The numbers that follow are not calculations or measurements: all are machine-learned estimates of what the specified method would give. Some random noise has been added.

[surrogate HSE06] The pair binding energy (neutral charge states, negative if unbound) for a complex of Ga occupying one Si site and substitutional Ag on the Si site at nearest-neighbour separation in SiGe, ordered as zinc blende (the real alloy is random) is 0.11 eV.
Surrogate r2SCAN segregation energy per atom (most stable interface position minus a position inside the semiconductor) for H at an interstitial site at the Si(111) face beneath a layer of PdGe (remark: an idealized interface): -1.3 eV.
Evaluating the interstitial trapping energy for the vacancy-dopant cluster Ge4V in Si after capturing interstitial Al (remark: all defects neutral) with surrogate HSE06 gives 5.7 eV.
The surrogate HSE06 result for the binding energy (cost of moving the two defects far apart, all species neutral) of the nearest-neighbour pair of Be occupying one Al site and the Li interstitial in wurtzite AlN is about 5.1 eV.
The relaxed adhesion energy (work per area to split the interface, minimized over which surface keeps the impurity) for a film of Co(0001) on Ti-ended PbTiO3(100) (tetragonal perovskite structure) with 4.6e14 Ti atoms per square centimetre at the interface (remark: not checked against measurements), according to surrogate r2SCAN, is about 2.8 J/m2.
As for a defect pair in Ge (Fd-3m) with a single Nb atom replacing Ge next to Co on a host lattice site, the neutral binding energy (referenced to the two isolated neutral defects, positive if pairing is favoured) with surrogate HSE06 comes out at 1.88 eV.
Here the total neutral-cluster binding energy for a vacancy with one Al and one Mg on neighbouring lattice sites in Ge (Fd-3m) is given by surrogate HSE06 as 2.18 eV.
For the segregation energy per atom (most stable interface position minus a position inside the semiconductor) for an extra Sc atom between lattice sites at the buried interface of Re-covered Si(001) (remark: an idealized interface), the surrogate r2SCAN value is -3.28 eV.
The surrogate HSE06 data give the pair binding energy (neutral charge states, negative if unbound) for the 1NN complex of a single Ti interstitial with substitutional In on the Ga site in GaSb (F-43m) as 0.3 eV.
